crystal & symmetry & system & theory & work function φ [eV] \\
\hline
Ag2RhGe2Al3Sb6 & I-42m & (110) surface & ML-r²SCAN & 4.6 \\